Estimates, from a fitted model

For each compound: ML-estimated Young's modulus [GPa]; ML-estimated formation enthalpy [eV/atom]; ML-estimated shear modulus [GPa]
Hf2.02Ni2Sn0.98 197, -0.60, 72
NiGa2 116, -0.34, 44
Ti2CTe 206, -0.95, 80
Ti0.08Nb0.92C 484, -0.73, 210
SrNdCuBO5 159, -2.78, 63
INi 36.0, -0.23, 14
SrCo0.9Ni1.1As2 84, -0.66, 33
DyCo3Pt9 215, -0.34, 80
Cu5Sn3 111, -0.05, 40
ScVPt3 233, -0.83, 90
CaLu4O7 192, -3.78, 77
Nd2Ge2O7 (C2/m) 140, -2.90, 51
InSbO4 229, -1.81, 90
Rb2TiSiS5 34.7, -1.39, 14
Ta0.75Fe0.25 262, -0.07, 100
LiSi5.88In0.12Ni6 204, -0.45, 77
DyPdAu 106, -0.86, 38
cubic Nb0.94V0.06 (No. 229) 92, -0.03, 36
AlBTi 318, -0.73, 140
cubic TeSe2 (No. 225) 38.4, -0.02, 15
Li8Pr7Si10 117, -0.65, 51
La0.96Fe0.8Cr0.2O3 195, -2.88, 75
GeHoSn 108, -0.68, 43
cubic Hf0.8Yb0.2C0.94 (No. 225) 347, -0.95, 150
Zn0.98Si0.02 107, -0.05, 42
MnV9InTe13 71, -0.52, 29
Ti0.5525Zr0.0975Ta0.11V0.24C 450, -0.83, 190
Fe2MnGe0.9Sn0.1 196, -0.14, 73
Mn3VNiO8 128, -2.01, 49
NiTaSeO 123, -1.34, 47
Ti0.885Cr0.1109Ca0.0011O0.0018 108, 0.00, 41